Rough figures, taken from calculations and perturbed at random

Task: estimate the approximate hybrid DFT (HSE06) result for a pair made of oxygen incorporated on the nitrogen sublattice and magnesium incorporated on the aluminum sublattice (ON–MgAl) in aluminium nitride (AlN) (remark: at or just beyond a band edge in HSE06).
Answer: (0/2-) transition level above the valence band 6.15 eV